rhombohedral NiIn2GeS6 [R3]; ML-r²SCAN+U shifted to the HSE06 gap; refractive index at long wavelengths: 2.84
triclinic C11H7ClFB3O [P-1]; ML-r²SCAN+rVV10 shifted to the HSE06 gap; refractive index at long wavelengths: 1.88